Estimates for ideal, clean interfaces

* cubic Na(100) grown on cubic Ca(100): ML-estimated r2SCAN+rVV10 work of separation 0.6 J/m²
* tetragonal TaBO4(110) grown on tetragonal SmSF(001): ML-estimated r2SCAN+rVV10 work of separation 0.7 J/m²
* trigonal Co2AlSi2(11-20) grown on hexagonal LaZn5(11-21): ML-estimated r2SCAN+rVV10 work of separation 2.6 J/m²
* hexagonal Ru(10-10) grown on monoclinic MgV2O6(001): ML-estimated r2SCAN+rVV10 (remark: this method failed a lab check: work of separation) work of separation 1.5 J/m²